Estimates, from a fitted model

Columns: ML-estimated bandgap [electron volts]; ML-estimated Debye θ [kelvin]; ML-estimated average volume per atom [Å³]; ML-estimated melting point [kelvin]
Co6In32O0.01S20.99: 1.0 235 22.1 970
hexagonal In0.44Ga0.56N (P63mc): 1.9 493 13.05 1900
GaFe4SbSe9: 0.45 225 22.3 1100
Cs2Er2Zn2PbSe8: 1.9 163 29.6 1300
Ho(GaS2)3: 2.8 287 21.5 1400
Zn7Re4As7: 0.51 284 17.22 1400
KAlMn3O8: 1.8 450 12.71 1700
ZnRhO2: 1.4 391 11.33 1700
Y0.63Lu0.37TeO3: 3.4 317 15.23 1500
Sr3LaTm6As3O21: 5.0 408 13.72 2000
BiRhS: 0.48 296 19.28 1400
Tb9Cd2Fe3S20: 1.3 276 21.3 1600
In4SnTe7: 1.1 157 34.9 910
Cu2GeS2.7Se0.3: 1.5 314 18.86 1000
hexagonal Cd0.14Zn0.86S (P63mc): 3.3 318 20.5 1700
Sm4GaIn0.06Sb0.94S9: 2.2 274 22.5 1500
Sr2MnNa1.86Se1.6C0.4O2: 2.0 267 18.98 1400
ZnCu0.89Ag1.11SnS4: 1.6 264 21.4 1200
Zn0.85Mn0.15Te: 2.3 205 28.4 1300
MgSe1.36Te0.64: 1.9 251 24.5 1100
cubic Cs0.25K0.75Cl (Fm-3m): 8.2 195 33.6 980
Cs2AgBiBr3.27I2.73: 2.1 126 39.3 810
MnAs0.7P0.3S3: 2.2 256 21.6 980
ZnLi(BS2)3: 3.5 306 18.95 910
Be0.6Sr0.4GeN2: 3.9 599 11.43 1800
BaNiTa2O7: 3.1 388 12.69 2100
Ca4ZrSb4: 0.64 248 29.9 1700
Ge0.4Si0.6O2: 7.1 480 12.73 1400
Ba4Al3S8Cl: 4.0 245 26.7 1500
Sr2AlSbO6: 4.4 591 11.68 2200
Cd2.85Zn0.15As2: 0.29 190 25.1 1000
Cs0.4H3.6CN2O: 5.6 258 10.71 490